ML-r2SCAN with HSE06 band edges predicts that a MgY/3C-SiC(100) Schottky junction (remark: this method failed a lab check) has an electron injection barrier of 0.35 eV.